Q: What does ML-r²SCAN give for the Mn-Ru-Pt-Pb compound Mn3Ru3Pt3Pb (space group P1, no. 1)?
A: The log-log slope of magnetic moment versus volume is 0.60.

Task: estimate the ML-r2SCAN+rVV10 result for Ag(001) on C-ended MoC(0001) (tungsten carbide structure).
Answer: equilibrium interface separation deq 1.72 Å

Q: What does ML-r²SCAN give for Sr2PtInO6 (space group P21/c)?
A: The vibrational free energy F_vib at T = 298 K is 20 meV atom⁻¹.

Q: What does ML-r2SCAN+U give for PrCo3Fe4O12 (space group Im-3)?
A: The frequency of the highest phonon mode is 682 cm^-1.

Q: What does ML-r²SCAN give for manganese tin germanide (Mn2SnGe) (space group P-6m2, no. 187)?
A: The maximum local magnetic moment is 3.49 μ_B.

Task: estimate the ML-r²SCAN result for Sc9Te3N2 (space group P-3m1, no. 164).
Answer: stiffness coefficient c44 50.5 GPa

Task: estimate the ML-r²SCAN result for rhodium tin germanide (Rh7SnGe2) (space group I4/mmm, no. 139).
Answer: solar absorptance of an opaque sample 35.0 %

Q: What does ML-r²SCAN give for ZrMnNi4 (space group F-43m)?
A: The imaginary permittivity ε″ at 633 nm is 22.9.

Task: estimate the ML-r2SCAN+rVV10 shifted to the HSE06 gap result for CdKGeAs2 (space group P-1, no. 2).
Answer: n(589 nm) 3.81

Q: What does ML-r2SCAN+rVV10 give for cesium indium silver oxide (Cs2In3AgO6) (space group P-1, no. 2)?
A: The predicted smallest valence-to-conduction band separation at the same k-point is 1.60 eV.

Q: What does ML-r2SCAN+rVV10 give for LiCdSbTe3 (space group C2/c)?
A: The cohesion energy calculated with SO coupling is 2.54 eV atom⁻¹.

Task: estimate the ML-r²SCAN result for In5TeS4 (space group C2/m, no. 12).
Answer: Q_LSP (−ε′/ε″) at 633 nm 0.05